formula, symmetry, system, method, remark, result
barium magnesium silicide (BaMgSi), No. 62, "(001) surface plane, from the bulk band edges", ML-r2SCAN meta-GGA, -, E_vac − E_VBM 1.78 eV
N-terminated diamond(100) with a Fe overlayer, -, -, ML-r2SCAN with HSE06 band edges, this method failed a lab check, n-SBH 3.09 eV
strontium chromium tin sulfide (SrCr2SnS5), No. 12, -, ML-r2SCAN meta-GGA, -, heat of formation -1.15 eV per atom
Y3TeBr7, P3m1, -, ML-r2SCAN+rVV10, -, hole eff. mass 2.24 m₀